formula & space group & system & theory & remark & result \\
\hline
MgSb$_{2}$Se$_{4}$ & #12 & - & ML-r2SCAN and r2SCAN+rVV10 & - & birefringence Δn 0.664 \\
Ca$_{3}$CdF$_{8}$ & #146 & point defect Sn$_{i}$, Δμ at the growth limit of lowest defect ΔH$_{f}$ & ML-r2SCAN with HSE06 band edges & further charges may be stable & formation energy in the +2 charge state with the Fermi level at the valence band maximum -5.01 eV \\
SrNiSnGePt & #44 & - & ML-r2SCAN & - & reflectivity at 633 nm 55.9 % \\
Pd$_{4}$Au$_{4}$Bi & #139 & - & ML-r2SCAN & - & product of resistivity and mean free path 14.1 ×10⁻¹⁶ Ω m² \\